Zr₇Sc₂Bi₂ (Imm2, orthorhombic)
functional: ML-r²SCAN
Drude plasma frequency: 1.98 eV

Cr₁₂Pt₃Si (Pmmm, orthorhombic)
functional: ML-r²SCAN
Drude plasma frequency: 1.78 eV

BiPt₄Ga (Cmcm, orthorhombic)
functional: ML-r²SCAN
Drude plasma frequency: 3.82 eV

LaRuGa₃ (Pm-3m, cubic)
functional: ML-r²SCAN
Drude plasma frequency: 3.04 eV

Ca₇Pd₂In₂ (Immm, orthorhombic)
functional: ML-r²SCAN
Drude plasma frequency: 2.61 eV

FePt3 (I4/mmm)
functional: ML-r²SCAN
Drude plasma frequency: 5.07 eV

CrNi₃Pt₄ (Immm, orthorhombic)
functional: ML-r²SCAN
Drude plasma frequency: 4.08 eV

Ag₅Ga₂ (C2/m, monoclinic)
functional: ML-r²SCAN
Drude plasma frequency: 7.23 eV

Ti₃Rh₃SiSb₂ (P-62m, hexagonal)
functional: ML-r²SCAN
Drude plasma frequency: 2.04 eV

Ta₂Se₃ (C2/m, monoclinic)
functional: ML-r²SCAN
Drude plasma frequency: 1.66 eV

Zr₃Co₂PtAl₃ (P-62m, hexagonal)
functional: ML-r²SCAN
Drude plasma frequency: 2.73 eV

Cu2Tm2Se5 (C2/m)
functional: ML-r2SCAN+rVV10
Drude plasma frequency: 2.16 eV

Ba₅Mg₂ (Ibam, orthorhombic)
functional: ML-r²SCAN
Drude plasma frequency: 1.43 eV

FeIr₅In₄ (Pmmm, orthorhombic)
functional: ML-r²SCAN
Drude plasma frequency: 3.71 eV

RhNiGe₂ (Pmc2₁, orthorhombic)
functional: ML-r²SCAN
Drude plasma frequency: 3.58 eV

ThAu₂P₂ (C2/m, monoclinic)
functional: ML-r²SCAN
Drude plasma frequency: 1.62 eV